Within ML-r2SCAN+rVV10, orthorhombic CdRb2O2 [No. 60] is found to have a hole effective mass mp* of 6.7 m0. Within ML-r2SCAN, hexagonal Hg4OF6 [No. 186] is found to have a hole effective mass mp* of 4.8 m0. C14H11RbO4 [C2/c] was studied in ML-r2SCAN+rVV10, where its hole effective mass mp* equals 11.2 m0. monoclinic NiCd2O3 [No. 12] was studied in ML-r2SCAN+U, where its hole effective mass mp* equals 1.46 m0. Ca2ThSiAsP3 [I212121] was studied in ML-r2SCAN, where its hole effective mass mp* equals 0.77 m0. Cs3K2In2Au3S13 [P1] was studied in ML-r2SCAN+rVV10, where its hole effective mass mp* equals 4.0 m0. C11H14PdCl4NOSe [P-1] was studied in ML-r2SCAN+rVV10, where its hole effective mass mp* equals 11.0 m0. Cs2Fr2CeS4 [C2/m] was studied in ML-r2SCAN+rVV10, where its hole effective mass mp* equals 2.37 m0. K2Li2TeSe [P4mm] was studied in ML-r2SCAN+rVV10, where its hole effective mass mp* equals 1.09 m0. Within ML-r2SCAN+rVV10, triclinic C22H24ZnN6O10 [No. 2] is found to have a hole effective mass mp* of 11.9 m0. Within ML-r2SCAN, PtSn11O24 [P6322] is found to have a hole effective mass mp* of 5.9 m0. trigonal GeB4W4S14 [No. 164] was studied in ML-r2SCAN+rVV10, where its hole effective mass mp* equals 0.99 m0. triclinic NiFe2Cr3Zn4O24 [No. 2] was studied in ML-r2SCAN+U, where its hole effective mass mp* equals 13.1 m0. Within ML-r2SCAN+rVV10, orthorhombic AgBSe2 [No. 33] is found to have a hole effective mass mp* of 0.83 m0. Within ML-r2SCAN+rVV10, monoclinic C3H5N7O5 [No. 4] is found to have a hole effective mass mp* of 11.8 m0. Within ML-r2SCAN, orthorhombic Ta3KO8 [No. 63] is found to have a hole effective mass mp* of 4.2 m0.